We used a machine-learned model to estimate what the named method would give for every value below; these are not calculations or measurements. Some random noise has been added.

At the ML-estimated r2SCAN+rVV10 level, the separation energy per unit area (after relaxation, impurity kept on the side that minimizes the energy) for an interface holding B impurities at 5.2e14 cm⁻² between Be(0001) and B-ended TaB2(0001) (aluminium diboride structure) (remark: this method has passed no lab check, and failed one on pairs that react) is 1.83 J/m².
Note on a defect pair in θ-Al2O3 with Ag substituting for Al next to an extra F atom between lattice sites: pair binding energy (neutral charge states, negative if unbound) with ML-estimated HSE06 is about 1.01 eV.
What does ML-estimated HSE06 give for the binding energy (neutral pair relative to its separate neutral parts, positive if bound) of a pair of adjacent defects in Ge comprising Mn at a site normally held by Ge and Cr occupying one Ge site? 2.0 eV.
For the relaxed adhesion energy (work per area to split the interface, minimized over which surface keeps the impurity) of ζ-Fe2N-type V2C(111) coated with Cu(001), with F impurities at 4.5e14 cm⁻² at the boundary (remark: not checked against measurements), ML-estimated r2SCAN yields 0.9 J/m².
The predicted relaxed work of separation for TiN(001) deposited over Mg impurities at 1.2e15 cm⁻² on ilmenite-type MgTiO3(10-14) (remark: not checked against measurements), using ML-estimated r2SCAN, is 0.7 J/m².
Applied to Cl at an interstitial site at the interface between Cd (hcp) and Si(111) (remark: an idealized interface), ML-estimated r2SCAN gives the interface segregation energy as -5.2 eV.
The ML-estimated HSE06 data give the defect binding energy (pair and separate parts all uncharged, positive means bound) for a pair of adjacent defects in silicon comprising substitutional Y and Hf at an interstitial site as 2.3 eV.
The predicted binding energy (neutral pair relative to its separate neutral parts, positive if bound) for Si containing the Pt_i defect and a substitutional Ca atom as nearest neighbours, using ML-estimated HSE06, is about 2.85 eV.
The defect-defect binding energy obtained with ML-estimated HSE06 for quartz-type GeO2 with the Sn_Ge substitutional defect sitting right next to La at a site normally held by Ge (remark: all defects neutral) is 0.1 eV.
The predicted interfacial work of separation (both surfaces relaxed, impurity retained by the one that binds it more strongly) for Pd2Si(11-21) (Fe2P structure) coated with Au(001), with an amount of Mn equivalent to 0.53 ML at the boundary (remark: not checked against measurements), using ML-estimated r2SCAN, is 2.32 J/m².
Modelling the S interstitial where HfRu meets Si(110) (remark: an idealized interface) with ML-estimated r2SCAN, one finds that the interface segregation energy is -3.35 eV.
